Source of all values: a machine-learned model estimating the named method's output, not calculations or measurements. Some random noise has been added.

In the ML-estimated HSE06 description of Bi on Si's site next to Ru on Si's site in zinc-blende SiGe (F-43m, an ordered alloy), the binding energy (positive if they attract) (between neutral defects) is 0.97 eV.
Method: ML-estimated HSE06; property: E_b for neutral defects (isolated defects minus complex); structure: Pt_Si–Zn_i in diamond cubic Si (#227); value: 1.9 eV.
[ML-estimated HSE06] The binding energy (positive if they attract) (between neutral defects) for the Mn_i–Mn_i pair in Si is about 1.15 eV.
For the neutral-interstitial binding energy for the complex formed when an interstitial titanium atom joins the InV cluster in diamond cubic Si (Fd-3m), the ML-estimated HSE06 value is about 1.9 eV.
The predicted binding energy of the complex (neutral pair from neutral constituents, positive means attraction) for a defect pair of N in an interstitial position and a Sn-on-Ge substitution in zinc-blende SiGe (long-range-ordered alloy), using ML-estimated HSE06, is 0.2 eV.
Question: For a vacancy whose nearest neighbours include one Ga and three Sn in Si-I (remark: all defects neutral), what is the overall binding energy in ML-estimated HSE06? Answer: 4.0 eV.
In the case of a bismuth substitutional paired with a chromium substitutional in germanium (Ge), the binding energy (positive if they attract) (between neutral defects) from ML-estimated HSE06 is 1.05 eV.
The ML-estimated HSE06 data give the Eb (positive if bound) for neutral pair from neutral constituents for interstitial H paired with interstitial Zn in zinc blende SiGe (F-43m, No. 216, alloy in an ordered configuration) as about 1.33 eV.
